Please note that all values here are machine-learned estimates of the indicated method's results, not actual calculations or measurements. Some random noise has been added.

Estimated binding energy (drop in energy from two distant neutral defects to one neutral pair) for the nearest-neighbour pair of H on the O sublattice and an interstitial Fe atom in hexagonal La2O3 (ML-HSE06): 3.26 eV.
The segregation energy for one S atom in place of a host Si atom at the buried interface of amorphous Hf0.7Al0.3O1.59N0.18-covered SiGe(001) (remark: an idealized interface; a learned potential made the glass), according to ML-r2SCAN, is -1.3 eV.
Modelling As at a site normally held by P paired with the Au interstitial at nearest-neighbour distance in zinc-blende InP with ML-HSE06, one finds that the defect binding energy (pair and separate parts all uncharged, positive means bound) is about 0.4 eV.
The ML-r2SCAN result for the film-substrate work of separation (including relaxation, with the impurity remaining on the surface where it is more stable) of an interface holding N at a coverage of 3/4 ML between Mg(0001) and rhombohedral MoB2-type MoB2(10-14) (remark: not checked against measurements) is about 2.08 J/m².
